Estimates, from a fitted model

ML-estimated index n:
Cs2Mn2S3O12, 1.58
Sr3La2(OAg)12 (Ia-3d), 2.28
NH4NiCl3, 1.74
Hg3Cl3.6Br0.4O, 1.99
Y4Pd3C2I12Br4, 2.28
NaCd(NO2)3, 1.69
CsC2AgN2, 1.52
Ni3(AlO3)2, 1.98
Ca2CdMoO6, 2.14
SrFe2Mo4O16, 2.00
Pb0.2Ba0.8F2, 1.55
Ba2MgSeO6 (Fm-3m), 1.92
Li0.084Na0.616Ba0.3Nb0.85Ti0.15O3, 2.18
Na2H8BeSe2O12, 1.51
NaMgVO4 (Cmcm), 1.82
LiMnHCrO5, 2.13
LuNiB5O10 (Iba2), 1.76
Ti(TeO3)2, 2.19
Cs0.75Rb0.25Cl, 1.61
MgSnP2, 2.92
PH4ZnCl3, 1.69
NbAgSiS5, 2.84
LiSi2ClO8, 1.46
Na3ReP2O8, 1.64
NaVCuH2O5, 1.85
AgZnP, 3.95
Pb0.5354Ca0.0166Cd0.273Sr0.175F2, 1.67
Sr2BeAs2(H2O5)2, 1.67
CrC2O4, 1.79
RbH3SiSn2O8, 1.69
CsErF4, 1.46
K2Ca0.25Sr0.75C2O6, 1.57